According to ML-DFT-r2SCAN, Ti5PtZn4 (P4/mmm) has an ε2^inter(0.75 eV) of 43.8. According to ML-r2SCAN + SOC, K3 Te4 U1 (No. 1) has a SOC-induced valence-band spin splitting of 28.10 meV. At the ML-DFT-r2SCAN level, Bi1 Pd3 Sr2 (No. 166) shows a lowest plasmon energy of 9.7 eV. According to ML-r2SCAN+rVV10, a vanadium aluminum carbide (0001)/cubic cesium lead bromide (100) stack has a minimum atom–atom distance between film and substrate of 2.49 Å.